Compound  Space group  Case  Functional  Result
TaMnFeOsO$_8$  Pnma, orthorhombic  -  ML-r2SCANh, of the electrons alone, at long wavelengths  optical anisotropy Δn 0.177
Au8CrO4(AsO4)7  C2  neutral Cr vacancy, Cr-rich  ML-r2SCAN  ΔE$_f$ without atomic relaxation 13.5 eV